Properties predicted by machine learning for real and hypothetical materials.

With ML-r2SCANh, we obtain for Ge₇N₈Nb₈O₄₀Ti₈Zr [C2/c] a static dielectric constant of 30.2.
With ML-r2SCAN+rVV10, we obtain for HgMg₂Te₃ [Cmc2₁] a static dielectric constant of 10.0.
Calculations on Al₄La₃O₁₂Y [R3c] with ML-DFT (r2SCAN) yield a static dielectric constant of 28.7.
Calculations on MnNd2O4 [Fd-3m] with ML-r2SCAN+U and HSE06 yield a static dielectric constant of 15.8.
Calculations on Ag₈AsF₄O₁₂P₃ [R32] with ML-DFT (r2SCAN) yield a static dielectric constant of 9.5.
With ML-DFT (r2SCAN), we obtain for Mg3AsON3 [R3m] a static dielectric constant of 8.9.
With ML-r2SCAN and r2SCAN+rVV10, we obtain for Ba₂GeLa₄S₁₀ [P4₂/mbc] a static dielectric constant of 16.5.
With ML-DFT (r2SCAN), we obtain for Al₇Cu₁₄In₁₀S₂₁Se₁₁Ta [P1̄] a static dielectric constant of 12.8.
With ML-DFT (r2SCAN), we obtain for In₂O₆TiZn [R3] a static dielectric constant of 21.0.
With ML-DFT (r2SCAN), we obtain for B₈NdO₁₅Sc [Pnnm] a static dielectric constant of 7.6.
Calculations on MgO₂Pd [P4/m] with ML-hybrid DFT (HSE06) yield a static dielectric constant of 9.4.
Calculations on As₂Ba₂Sn [Cmc2₁] with ML-r2SCAN and r2SCAN+rVV10 yield a static dielectric constant of 18.3.
With ML-r2SCAN+U and HSE06, we obtain for F₁₃K₃Mn₃Ni₂ [C2/m] a static dielectric constant of 7.9.
With ML-r2SCANh, we obtain for Rb2ZrO3 [P21/m] a static dielectric constant of 10.8.
With ML-r2SCAN and r2SCAN+rVV10, we obtain for Ag₂Rh₂S₆Ti [C2/m] a static dielectric constant of 20.2.
Calculations on PZT 50/50 [R3m] with ML-DFT (r2SCAN) yield a static dielectric constant of 127.